Surrogate-model predictions

When the I(O)–Si(O) center in theta-aluminum oxide [No. 12] is calculated with estimated hybrid DFT (HSE06), the complex binding energy for (I(O)-Si(O))^3+ from I(O)^1+ + Si(O)^2+ (isolated defects minus complex) is 0.35 eV. When Cu on Ga's site next to interstitial Ga in wurtzite GaN [P63mc] is calculated with estimated hybrid DFT (HSE06), the complex binding energy for Fermi level at the valence band maximum (isolated defects minus complex) is 2.7 eV. We ran ML-hybrid DFT (HSE06) on Ti on Si's site next to interstitial Li in beta-Si3N4 [P63/m] and found that its complex binding energy for (Ti(Si)-Li(i))^2- from Ti(Si)^1- + Li(i)^1- (isolated defects minus complex) is 0.5 eV. We ran surrogate hybrid DFT (HSE06) on the Mn(Ga)–Sb(In) center in monoclinic IGZO [No. 10] (atomically ordered alloy) and found that its complex binding energy for Fermi level at the conduction band minimum (isolated defects minus complex) is 0.08 eV. When Nb on Si's site next to P on Si's site in α-quartz SiO2 [P3221] is calculated with ML-predicted hybrid DFT (HSE06), the complex binding energy for (Nb(Si)-P(Si))^2- from Nb(Si)^1- + P(Si)^1- (isolated defects minus complex) is 0.56 eV. We ran ML-predicted hybrid DFT (HSE06) on the C(i)–Mn(i) center in germanium-I and found that its complex binding energy for (C(i)-Mn(i))^0 from C(i)^0 + Mn(i)^0 (isolated defects minus complex) is 1.8 eV. We ran ML-hybrid DFT (HSE06) on N on Se's site next to interstitial Na in 2H-WSe2 [P63/mmc] and found that its complex binding energy for neutral pair from neutral constituents (isolated defects minus complex) is 1.69 eV. We ran estimated hybrid DFT (HSE06) on the C(In)–Ti(In) center in c-indium(III) oxide and found that its complex binding energy for Fermi level at the conduction band minimum (isolated defects minus complex) is 0.24 eV. We ran ML-predicted hybrid DFT (HSE06) on the B(Ga)–F(P) center in 3C-gallium phosphide and found that its complex binding energy for (B(Ga)-F(P))^2+ from B(Ga)^0 + F(P)^2+ (isolated defects minus complex) is 0.64 eV. We ran surrogate hybrid DFT (HSE06) on the K(Cu)–V(O) center in cuprite copper(I) oxide and found that its complex binding energy for (K(Cu)-V(O))^0 from K(Cu)^0 + V(O)^0 (isolated defects minus complex) is 0.09 eV. We ran ML-predicted hybrid DFT (HSE06) on the Al(Hf)–Fe(i) center in monoclinic hafnia [No. 14] and found that its complex binding energy for (Al(Hf)-Fe(i))^1+ from Al(Hf)^1- + Fe(i)^2+ (isolated defects minus complex) is 1.57 eV. When the S(C)–Ti(C) center in 4H-silicon carbide is calculated with estimated hybrid DFT (HSE06), the complex binding energy for Fermi level in the middle of the gap (isolated defects minus complex) is 0.24 eV. We ran surrogate hybrid DFT (HSE06) on the Li(B)–F(i) center in h-boron nitride and found that its complex binding energy for (Li(B)-F(i))^2- from Li(B)^1- + F(i)^1- (isolated defects minus complex) is 0.71 eV. When the As(O)–K(Zr) center in monoclinic HZO [No. 7] (atomically ordered alloy) is calculated with ML-hybrid DFT (HSE06), the complex binding energy for (As(O)-K(Zr))^0 from As(O)^3+ + K(Zr)^3- (isolated defects minus complex) is 2.65 eV. When the In(Si)–P(Si) center in sinoite (disilicon dinitride oxide) is calculated with ML-hybrid DFT (HSE06), the complex binding energy for Fermi level at the conduction band minimum (isolated defects minus complex) is -1.32 eV. We ran ML-hybrid DFT (HSE06) on the N(O)–Nb(Ce) center in ceria (cerium dioxide) and found that its complex binding energy for (N(O)-Nb(Ce))^6+ from N(O)^5+ + Nb(Ce)^1+ (isolated defects minus complex) is 0.49 eV.